Surrogate-model predictions

compound  functional  remark  work of separation [J/m²]
cubic TiW (111) [bcc (111)]/body-centered cubic Ta (110) interface  surrogate r²SCAN+rVV10  -  4.67
monoclinic Ni3Sn4 (001)/orthorhombic Ag2SO4 (011) interface  surrogate r²SCAN+rVV10  this method failed a lab check: work of separation  1.17
cubic Ti2C (110)/orthorhombic InOF (101) interface  surrogate r²SCAN+rVV10  this method failed a lab check: work of separation  4.13
Pnma MoO3(100) on P21/m HfS3(001)  surrogate r²SCAN+rVV10  -  0.24
hexagonal NbSi2 (10-10)/cubic SrHg (100) interface  surrogate r²SCAN+rVV10  -  2.35
tetragonal Nb5Si3 (110)/tetragonal Hf3Ge2 (100) interface  surrogate r²SCAN+rVV10  -  4.07
cubic Co2MnGa (110)/monoclinic Ta2Se3 (10-1) interface  surrogate r²SCAN+rVV10  -  1.34
Fm-3m CdF2(111) on Fm-3m PbTe(100)  surrogate r²SCAN+rVV10  -  0.45
cubic Co2MnSi (111)/face-centered cubic Pd (111) interface  surrogate r²SCAN+rVV10  -  4.22
hexagonal Ta2AlC (0001)/chalcopyrite CuAlTe2 (103) interface  surrogate r²SCAN+rVV10  this method failed a lab check: work of separation  2.69
NaCl-type InTe (111)/hexagonal BaAgP (0001) interface  surrogate r²SCAN+rVV10  this method failed a lab check: work of separation  0.92
tetragonal TaAs (101)/cubic Mo3Si (111) interface  surrogate r²SCAN+rVV10  -  3.86